Estimated by a model fitted to DFT

* rutile GeO₂ (P4₂/mnm), gallium–iron complex (Ga_Ge–Feᵢ): ML-predicted DFT-HSE06 binding energy (positive if they attract) (Ga_Ge(-1) + Fe_i(+3) → Ga_Ge–Fe_i(+2)) 1.58 eV
* gallium antimonide (GaSb), niobium–yttrium complex (NbGa–YGa): surrogate DFT-HSE06 binding energy (positive if they attract) (Nb_Ga(0) + Y_Ga(0) → Nb_Ga–Y_Ga(0)) 0.05 eV
* SiC (F-43m), silicon-vacancy-assisted migration of silicon-site ruthenium, 3C, doubly negative: surrogate DFT-r2SCAN migration barrier 4.09 eV
* cadmium telluride (CdTe), beryllium–beryllium complex (Be_Cd–Beᵢ): surrogate DFT-HSE06 binding energy (positive if they attract) (Fermi level at the valence band's top) 0.22 eV